Machine-learning estimates, not calculations

{"formula": "C2/m BaBiO3(010) covered by Fddd TiSi2(001)", "xc": "ML-r2SCAN+rVV10", "remark": "this method failed a lab check: work of separation", "work of separation [J/m²]": 2.53}
{"formula": "Im-3m Nb(110) covered by Fd-3m YIr2(111)", "xc": "ML-r2SCAN+rVV10", "work of separation [J/m²]": 3.98}
{"formula": "Pnnm CuSe2(101) covered by I-4 Ni3P(100)", "xc": "ML-r2SCAN+rVV10", "work of separation [J/m²]": 2.01}
{"formula": "Pm-3m YbHg(111) covered by P-6m2 TaN(11-20)", "xc": "ML-r2SCAN+rVV10", "work of separation [J/m²]": 2.39}
{"formula": "P4_2/mnm GeO2(110) covered by Fd-3m LiZn(110)", "xc": "ML-r2SCAN+rVV10", "remark": "this method failed a lab check: work of separation", "work of separation [J/m²]": 1.96}
{"formula": "P63/mmc AuSn(0001) on Fm-3m Ni(111)", "xc": "ML-r2SCAN+rVV10", "work of separation [J/m²]": 2.76}
{"formula": "I4/mcm Cr5B3(001) on Fm-3m KF(100)", "xc": "ML-r2SCAN+rVV10", "remark": "this method failed a lab check: work of separation", "work of separation [J/m²]": 0.37}
{"formula": "Pb(001) on MoO2(−101) (tugarinovite structure)", "xc": "ML-r2SCAN+rVV10", "remark": "this method has passed no lab check, and failed one on pairs that react", "work of separation [J/m²]": 0.58}